# A fitted model's guesses for materials that may not exist

formula & symmetry & theory & r²SCAN orientation-averaged coefficient of linear thermal expansion at 300 K [ppm/°C] \\
\hline
lanthanum phosphate (LaPO$_4$) & I4$_1$/a, No. 88 & ML-r²SCAN, quasi-harmonic to first order & 7.2 \\